Estimates for ideal, clean interfaces

Formula	Method	Remark	Work of separation [J m-2]
Pm-3m TiTc(100) on Fm-3m Al(111)	ML-estimated r²SCAN+rVV10	-	5.07
film of SiO2(001) [P4_12_12] on LiBr(100)	ML-estimated r²SCAN+rVV10	-	1.03
F-43m NiMnSb(110) on Fm-3m Rb2TeCl6(110)	ML-estimated r²SCAN+rVV10	this method failed a lab check: work of separation	1.04
film of OsSb2(010) on Ag2MoO4(111)	ML-estimated r²SCAN+rVV10	-	1.36
film of BiTaO4(110) on ZnV2O6(001)	ML-estimated r²SCAN+rVV10	-	1.32
film of Ir2Si(001) on Pd7Se4(110)	ML-estimated r²SCAN+rVV10	-	2.93
film of TlSbTe2(0001) on Ga4GeO8(20-1)	ML-estimated r²SCAN+rVV10	-	0.39
film of ScB2(10-11) on MgPd(110)	ML-estimated r²SCAN+rVV10	-	2.65
film of MgAu(110) on SrZn2P2(0001)	ML-estimated r²SCAN+rVV10	this method failed a lab check: work of separation	1.11
film of monoclinic MoTe2(001) on Ta4N5(100)	ML-estimated r²SCAN+rVV10	-	0.98
film of Rb3AuO(110) on TlInSe2(110)	ML-estimated r²SCAN+rVV10	-	0.64
Pm-3m MgPd(110) on Im-3m Ra(110)	ML-estimated r²SCAN+rVV10	-	1.43